ML-r2SCAN+rVV10 predicts that monolayer GeSe on Co(10-10) has a rigid work of separation of 3.07 J/m².

ML-r2SCAN+rVV10 gives amorphous Ge35Sb4In4Se57 (remark: a learned potential made the glass) a ρ of 4.74 g cm⁻³.

ML-r2SCAN gives K$_{4}$Rb$_{2}$CoPd$_{2}$Se$_{3}$S$_{3}$ (P3m1, trigonal) an electron effective mass of 1.78 mₑ.

ML-r2SCAN gives a BaY$_{2}$TiO$_{6}$(0001) slab (R3, rhombohedral) (from the bulk band edges) an ionization energy of 3.24 eV.